Machine-learning estimates, not calculations

At the ML-HSE06 level, the nearest-neighbour configuration of one Ni atom in an interstitial position and the C vacancy in 4H-SiC (P63mc) shows a defect-pair binding energy for v_C(+1) + Ni_i(0) → v_C–Ni_i(+1) of 1.94 eV.
At the ML-estimated HSE06 level, the Cl_N-Na_Al complex in wurtzite AlN shows a defect-pair binding energy for Cl_N(+2) + Na_Al(0) → Cl_N–Na_Al(+2) of 1.19 eV.
According to estimated HSE06, a single Si atom replacing Al adjacent to the Li-on-Al substitution in θ-Al2O3 (C2/m) has a binding energy (positive if they attract) (Li_Al(-2) + Si_Al(+1) → Li_Al–Si_Al(-1)) of 1.19 eV.
According to estimated HSE06, the F_O-Nb_Hf complex in monoclinic HfO2 has a binding energy of the pair in charge state +2 of -0.31 eV.
At the estimated HSE06 level, a vacancy of Ge next to interstitial Fe in germanium (remark: shallow levels aren't counted) shows a 0/-1 level below the conduction band minimum of 0.56 eV.
At the ML-HSE06 level, a complex of Nb replacing a W atom and Ti substituting for W in 2H-WSe2 shows a neutral complex dissociation energy of 0.06 eV.
At the ML-estimated HSE06 level, Ga at a site normally held by C paired with S substituting for C at nearest-neighbour distance in C (Fd-3m) shows a binding energy (positive if they attract) (between neutral defects) of 4.12 eV.
At the ML-predicted HSE06 level, Si on Ca's site next to Si on F's site in fluorite CaF2 (remark: shallow levels aren't counted) shows a +1/0 thermodynamic level (from VBM) of 5.54 eV.
At the surrogate HSE06 level, a nearest-neighbor pair of a F atom at an interstitial site and Sn replacing a Ga atom in wurtzite GaN shows a fixed-charge binding energy (q = +2) of -0.59 eV.
At the ML-HSE06 level, a Fe_Sn substitution next to interstitial Ni in rutile SnO2 (remark: shallow levels aren't counted) shows a ε(+2/+1) − E_V of 1.92 eV.
At the ML-predicted HSE06 level, the Ti_Zr-C_i pair in monoclinic ZrO2 (remark: shallow levels aren't counted) shows a ε(+4/+2) above the valence band maximum of 2.78 eV.
At the ML-estimated HSE06 level, a single F interstitial next to a single S atom replacing O in rock-salt MgO (remark: shallow levels aren't counted) shows a thermodynamic charge transition level (+1/-1) from the valence band of 1.84 eV.
At the estimated r2SCAN level, the +3 state of interstitial Sc atoms in zinc-blende GaAs shows an energy barrier for diffusion (excluding formation) of 1.47 eV.
According to ML-HSE06, the 1NN complex of a vacant Zn site with Te on the S sublattice in sphalerite (ZnS) (remark: shallow levels aren't counted) has a transition level above valence band (+3/+2) of 0.49 eV.
According to ML-predicted HSE06, the first-neighbour pair formed by Re occupying one W site and the W monovacancy in bulk 2H-WS2 (remark: shallow levels aren't counted) has a ε(0/-1) above the valence band maximum of 0.27 eV.
According to ML-predicted r2SCAN, the interstitial Cd atom in the 0 charge state in ZnTe (F-43m) (zinc-blende) has a migration energy of 0.72 eV.